These calculated values have been blurred a little, so none is exact

* m-hafnium(IV) oxide, nearest-neighbor Mg_Hf–Sn_Hf pair: approximate HSE06 (remark: the host may rearrange around Mg_Hf–Sn_Hf(+1); a lower state of Mg_Hf–Sn_Hf(+1) may be missing; the host may rearrange around Mg_Hf(+1)) Eb (Mg_Hf⁺¹ + Sn_Hf⁰ → (Mg_Hf–Sn_Hf)⁺¹, positive = bound) 0.55 eV
* alpha-aluminum(III) oxide (No. 167), nearest-neighbor Mg_Al–N_O pair: approximate HSE06 Eb (Mg_Al⁻¹ + N_O⁺² → (Mg_Al–N_O)⁺¹, positive = bound) 0.92 eV